Crystal  Method  Remark  Formation energy [eV/atom]
glassy Zn0.62B0.22Ca0.16O1.11  ML-r2SCAN+rVV10  a learned potential made the glass  -2.10
amorphous Fe49Si10B29Ni12  ML-r2SCAN  a learned potential made the glass  -0.07
glassy silicon calcium aluminum oxynitride (Ca/(Si+Ca+Al) = 0.31, Al/(Si+Ca+Al) = 0.15, N/(N+O) = 0.4)  ML-r2SCAN+rVV10  a learned potential made the glass  -2.38
amorphous Co85Mo7Sc8  ML-r2SCAN  a learned potential made the glass  0.09
melt-quenched amorphous Al0.83Mg0.09Nb0.08  ML-r2SCAN  a learned potential made the glass  0.01
melt-quenched amorphous Fe0.64W0.08B0.28  ML-r2SCAN  a learned potential made the glass  0.04
glassy silicon magnesium yttrium aluminum oxynitride (Mg/(Si+Mg+Y+Al) = 0.18, Y/(Si+Mg+Y+Al) = 0.18, Al/(Si+Mg+Y+Al) = 0.14, N/(N+O) = 0.29)  ML-r2SCAN+rVV10  a learned potential made the glass  -2.60
amorphous Co82Si18 oxide  ML-r2SCAN+rVV10  a learned potential made the glass  -1.91